* interface of AlxGa1−xN (x = 0.75) with In0.1875Al0.6875Ga0.125N (substrate: GaN(0001)): ML-HSE06+SOC estimated band gap Eg of the first layer 4.51 eV
* interface of In0.3125Al0.6875P0.5Sb0.5 with In0.3125Al0.6875As0.5Sb0.5 (substrate: Al0.5625Ga0.4375P(001)): ML-HSE06+SOC estimated band gap Eg of the first layer 0.68 eV
* interface of AlAs1−xSbx (x = 0.375) with MgSe1−xTex (x = 0.0625) (substrate: Al0.5Ga0.5As(110)): ML-HSE06+SOC estimated band gap Eg of the first layer 1.09 eV
* interface of Hg0.1875Zn0.8125S0.125Te0.875 with Hg0.375Cd0.5625Mg0.0625S0.375Se0.375Te0.25 (substrate: ZnSe(001)): ML-HSE06+SOC estimated band gap Eg of the first layer 1.23 eV
* interface of Al0.375Ga0.625As0.5P0.5 with InP1−xSbx (x = 0.5) (substrate: Si0.5Ge0.5(001)): ML-HSE06+SOC estimated band gap Eg of the first layer 1.90 eV
* interface of GaAs1−xSbx (x = 0.9375) with In0.125Al0.875As0.5Sb0.5 (substrate: InAs(001)): ML-HSE06+SOC estimated band gap Eg of the first layer 0.536 eV
* interface of Si1−xGex (x = 0.96875) with Ge (substrate: Si0.75Ge0.25(001)): ML-HSE06+SOC estimated band gap Eg of the first layer 0.58 eV
* interface of ZnS0.0625Se0.875Te0.0625 with Al0.5Ga0.5As0.6875P0.3125 (substrate: GaAs(001)): ML-HSE06+SOC estimated band gap Eg of the first layer 2.19 eV
* interface of GaP1−xSbx (x = 0.75) with InxAl1−xP (x = 0.3125) (substrate: InP(001)): ML-HSE06+SOC estimated band gap Eg of the first layer 0.83 eV
* interface of In0.3125Ga0.6875As0.9375Sb0.0625 with AlxGa1−xAs (x = 0.5) (substrate: GaAs(001)): ML-HSE06+SOC estimated band gap Eg of the first layer 0.74 eV
* Hg0.6875Zn0.25Cd0.0625Te/MgSe0.25Te0.75 on CdTe(001): ML-HSE06+SOC estimated band gap Eg of the first layer 0.193 eV
* interface of GaSb with In0.875Ga0.125As0.6875Sb0.3125 (substrate: AlSb(001)): ML-HSE06+SOC estimated band gap Eg of the first layer 0.457 eV
* interface of InxGa1−xAs (x = 0.3125) with In0.125Al0.875As0.625Sb0.375 (substrate: InP(001)): ML-HSE06+SOC estimated band gap Eg of the first layer 0.59 eV
* interface of In0.1875Ga0.8125As0.4375Sb0.5625 with AlAs1−xPx (x = 0.0625) (substrate: InAs0.75P0.25(110)): ML-HSE06+SOC estimated band gap Eg of the first layer 0.372 eV
* interface of ZnxCd1−xSe (x = 0.4375) with In0.125Al0.75Ga0.125As0.5625Sb0.4375 (substrate: GaAs(110)): ML-HSE06+SOC estimated band gap Eg of the first layer 1.65 eV
* interface of Al0.9375Ga0.0625As0.875P0.125 with In0.0625Al0.3125Ga0.625P (substrate: GaAs(110)): ML-HSE06+SOC estimated band gap Eg of the first layer 1.99 eV
* In0.375Al0.625As0.75P0.25/In0.9375Ga0.0625As on InAs(110): ML-HSE06+SOC estimated band gap Eg of the first layer 0.95 eV
* Si0.75Ge0.125Sn0.125/Si0.28125Ge0.71875 on Ge(001): ML-HSE06+SOC estimated band gap Eg of the first layer 0.68 eV
* interface of InP with In0.1875Al0.8125As0.875P0.125 (substrate: In0.125Ga0.875As(001)): ML-HSE06+SOC estimated band gap Eg of the first layer 1.41 eV
* interface of In0.6875Ga0.3125As0.5P0.5 with GaSb (substrate: ZnTe(001)): ML-HSE06+SOC estimated band gap Eg of the first layer 0.55 eV
* interface of In0.875Ga0.125As0.4375P0.5625 with GaAs1−xSbx (x = 0.5625) (substrate: In0.6875Al0.3125As(110)): ML-HSE06+SOC estimated band gap Eg of the first layer 0.87 eV
* interface of Si1−xGex (x = 0.53125) with Si (substrate: Ge(001)): ML-HSE06+SOC estimated band gap Eg of the first layer 0.67 eV
* interface of Al0.5Ga0.5As0.625Sb0.375 with In0.1875Al0.8125As0.6875Sb0.3125 (substrate: GaP(001)): ML-HSE06+SOC estimated band gap Eg of the first layer 0.88 eV
* Hg0.625Mg0.375Te/Cd0.3125Mg0.6875Te on MgSe0.1875Te0.8125(110): ML-HSE06+SOC estimated band gap Eg of the first layer 0.77 eV